Within ML-DFT-r2SCAN, Hf in dilute solid solution in cubic tantalum (Im-3m, cubic) is found to have a heat of solution from its element of 0.50 eV. Within ML-DFT-r2SCAN, rhombohedral Mg-Y-Ir compound Mg2Y3Ir (R-3m, rhombohedral) is found to have a plasma frequency of 2.98 eV. Within ML-DFT-HSE06, hexagonal zinc indium oxide (ZnInO3) (P63cm, hexagonal) is found to have an electronic permittivity of 4.57. Within ML-DFT-r2SCAN, triclinic Sr2(CN2)Br2 (P-1, triclinic) is found to have an electron effective mass of 0.46 electron masses. Within ML-DFT-r2SCAN, the Mo host with Rh solute at T = 600 K is found to have a free energy of segregation to grain boundaries of -1.25 eV. Within ML-r2SCAN with HSE06 band edges, Te_Be in orthorhombic ordered BeTe0.5Se0.5 (Pmm2, orthorhombic) (remark: further charges may be stable) is found to have a transition level above valence band (0/-1) of 1.71 eV. Within ML-DFT-r2SCAN, NaCuF3 (P21/c) is found to have an electron effective mass of 9.3 electron masses. Within ML-r2SCAN+rVV10, monoclinic Ga2SiTe6 (C2/c, monoclinic) is found to have a bulk modulus of 20.1 GPa. P in Co at 600 K was studied in ML-DFT-r2SCAN, where its free energy of segregation to grain boundaries equals -0.87 eV. Within ML-RPBE, a (110) slab of tetragonal Tb-Zr-Pd compound TbZr2Pd3 (P4/mmm, tetragonal) is found to have an adsorption energy of OH by RPBE of -1.81 eV. tetragonal V-Mg compound V3Mg5 (P4/nmm, tetragonal) was studied in ML-DFT-r2SCAN, where its predicted band gap equals 0.00 eV. melt-quenched amorphous Nb18Se6S76 (at.%) was studied in ML-r2SCAN+rVV10 (remark: a learned potential made the glass), where its Young's modulus equals 18.5 GPa. melt-quenched amorphous Sn8Sb37Se55 (at.%) was studied in ML-r2SCAN with HSE06's shift (remark: a learned potential made the glass; this method failed a lab check), where its predicted Tauc gap equals 1.06 eV. A (10-11) slab of hexagonal titanium tin carbide (Ti4SnC3) (P63/mmc, hexagonal) was studied in ML-DFT-r2SCAN, where its work function equals 3.82 eV. Within ML-r2SCAN+rVV10, Mo and Se on each other's sites in Tl2MoSe4 (I-42m) (charge: 0) is found to have an energy to exchange two nearby atoms of 6.67 eV. Within ML-r2SCAN, quasi-harmonic to first order, HfTi4O5 (Immm) is found to have a mean linear thermal expansion at 300 K by r2SCAN of 7.4 10⁻⁶/K. Sr0.5Pb0.5HfO3/PbZr0.5Sn0.5O3 on SrHf0.75Ti0.25O3(001) was studied in an ML model of a dielectric-dependent hybrid+SOC (remark: this method failed a lab check), where its hole barrier from the first layer into the second equals 0.21 eV. A (301) slab of tetragonal Sc-Ni-Ga compound Sc2NiGa8 (P4/mmm, tetragonal) was studied in ML-DFT-r2SCAN, where its surface energy equals 1.03 J/m². Within ML-r2SCAN+rVV10, melt-quenched amorphous Si63N21H16 (density 2.479 g/cm³) (remark: a learned potential made the glass) is found to have a Young's modulus of 130 GPa. Within ML-r2SCAN+rVV10, hexagonal LiTl4SbF9 (P63, hexagonal) is found to have a predicted band gap of 2.91 eV. Li4CoCrO6 (C2) was studied in ML-r2SCAN+U, where its shear modulus equals 86 GPa. Within ML-r2SCAN with HSE06's shift, melt-quenched amorphous (B2O3)0.342(SiO2)0.564(ZnO)0.094 (remark: a learned potential made the glass; this method failed a lab check) is found to have a predicted Tauc gap of 6.93 eV. The (101) surface of Sc2ZrZn5 (Amm2) was studied in ML-DFT-r2SCAN, where its adsorption energy of H by r2SCAN equals -0.93 eV. Within ML-DFT-r2SCAN, PdSi15C16 (Cm) (at 300 K) is found to have an isotopically pure lattice thermal conductivity of 94 W/(m K).